V2Ga5/Ga2AsSb (001) Schottky junction / ML-r²SCAN with HSE06 band edges (remark: this method failed a lab check) / electron barrier height 0.19 eV
(10-12)-oriented OsTi7PaCeO20 surface (space group P3m1, #156) / ML-r2SCAN meta-GGA / specific surface energy 1.07 J/m2